{"compound": "Rb₂Mo₂O₇", "space_group": "No. 14", "method": "ML-DFT (r2SCAN)", "elastic tensor component C44 [GPa]": 16.5}
{"compound": "TmZn₄", "space_group": "No. 87", "method": "ML-DFT (r2SCAN)", "elastic tensor component C44 [GPa]": 50.0}